Rough figures, taken from calculations and perturbed at random

beta-trisilicon tetranitride, Hf–Al defect pair (Hf_Si–Al_Si)
functional: approximate HSE06
remark: some electrons of Al_Si–Hf_Si(-2) may be the host's own
binding energy E_b ((Al_Si–Hf_Si) (q = -2) from Al_Si (q = -1) + Hf_Si (q = -1), > 0 is attractive): -0.52 eV

monoclinic hafnium(IV) oxide [P21/c], S–In defect pair (S_O–In_Hf)
functional: approximate HSE06
remark: a level of In_Hf–S_O may be missing
ε(+/3+) − E_v: 1.4 eV

InGaZnO4 [P2/m], vacancy of O next to a vacancy of Zn, an ordered alloy
functional: approximate HSE06
remark: the host may rearrange around v_Zn(0)
binding energy E_b (neutral defects, > 0 is attractive): 4.66 eV

beta-gallium sesquioxide, Zr–Hf defect pair (Zr_Ga–Hf_Ga)
functional: approximate HSE06
binding energy E_b ((Hf_Ga–Zr_Ga) (q = +2) from Hf_Ga (q = +1) + Zr_Ga (q = +1), > 0 is attractive): -0.08 eV

ordered Hf0.5Zr0.5O2 [Pc], Si–La defect pair (Si_Hf–La_Hf), atomically ordered alloy
functional: approximate HSE06
remark: some electrons of La_Hf–Si_Hf(-3) may be the host's own; some electrons of Si_Hf(-2) may be the host's own
binding energy E_b (E_F at the CBM, > 0 is attractive): -0.32 eV

ZnTe (zinc telluride) [F-43m], vacancy–Al defect pair (v_Te–Al_Zn)
functional: approximate HSE06
remark: the host may rearrange around Al_Zn–v_Te(-1); Al_Zn–v_Te can rearrange into a lower defect
E_c − ε(−/+): 1.03 eV

bixbyite diindium trioxide [Ia-3], Zr–Si defect pair (Zr_In–Si_In)
functional: approximate HSE06
binding energy E_b (neutral defects, > 0 is attractive): 0.2 eV

Ta [Im-3m], Re migration by the vacancy mechanism, bcc, on Ta's site, paired with a vacancy of Ta
functional: approximate r2SCAN
3D migration barrier: 1.82 eV

alpha-aluminum(III) oxide [R-3c], H–C defect pair (H_i–C_Al)
functional: approximate HSE06
remark: C_Al–H_i(-2) has rearranged away from the named sites
binding energy E_b ((C_Al–H_i) (q = -2) from C_Al (q = -1) + H_i (q = -1), > 0 is attractive): 3.89 eV

4H-carborundum [P63mc], O–N defect pair (O_i–N_i)
functional: approximate HSE06
remark: N_i–O_i can rearrange into a lower defect; N_i can rearrange into a lower defect
binding energy E_b ((N_i–O_i) (q = +2) from N_i (q = +1) + O_i (q = +1), > 0 is attractive): 2.79 eV

cubic gallium(III) antimonide, Si–Ga defect pair (Si_Sb–Ga_Sb)
functional: approximate HSE06
remark: Ga_Sb(0) may not be converged
binding energy E_b (neutral defects, > 0 is attractive): -0.24 eV

zinc-blende Si0.5Ge0.5, vacancy–P defect pair (v_Si–P_Ge), atomically ordered alloy
functional: approximate HSE06
remark: at or just beyond a band edge in HSE06
ε(3−/2−) − E_v: 1.49 eV